# Neural-network predictions for known or invented materials (not calculations)

We ran an ML model of a dielectric-dependent hybrid+SOC on the β-Al0.25In0.25Ga1.5O3–β-Al1.25In0.5Ga0.25O3 heterointerface on β-Al1.5In0.5O3(001) (remark: this method failed a lab check) and found that its hole barrier from the first layer into the second is 0.14 eV.
We ran an ML model of a dielectric-dependent hybrid+SOC on the KNb0.75Ta0.25O3–AgSb0.75Ta0.25O3 heterointerface on SrTiO3(001) (remark: this method failed a lab check) and found that its hole barrier from the first layer into the second is -0.56 eV.
When the BaTi0.75Zr0.25O3–LaSc0.75Ga0.25O3 heterointerface on GdScO3(001) is calculated with an ML model of a dielectric-dependent hybrid+SOC (remark: this method failed a lab check), the hole barrier from the first layer into the second is -0.01 eV.
When the Ba0.5Ca0.5Zr0.75Sn0.25O3–LaScO3 heterointerface on BaHf0.75Ti0.25O3(001) is calculated with an ML model of a dielectric-dependent hybrid+SOC (remark: this method failed a lab check), the hole barrier from the first layer into the second is -0.58 eV.
When the PbTiO3–AgNbO3 heterointerface on CaZrO3(001) is calculated with an ML model of a dielectric-dependent hybrid+SOC (remark: this method failed a lab check), the hole barrier from the first layer into the second is 0.27 eV.
We ran an ML model of a dielectric-dependent hybrid+SOC on the β-Ga0.5Al1.5O3–β-AlGa0.5In0.5O3 heterointerface on β-Al1.5Ga0.5O3(−201) (remark: this method failed a lab check) and found that its hole barrier from the first layer into the second is -0.72 eV.
When the PbTi0.5Sn0.5O3–SrHfO3 heterointerface on Ba0.5Pb0.5TiO3(001) is calculated with an ML model of a dielectric-dependent hybrid+SOC (remark: this method failed a lab check), the hole barrier from the first layer into the second is 1.18 eV.
When BiInO3/AgNbO3 on La0.5Bi0.5Al0.75Sc0.25O3(001) is calculated with an ML model of a dielectric-dependent hybrid+SOC (remark: this method failed a lab check), the hole barrier from the first layer into the second is -0.08 eV.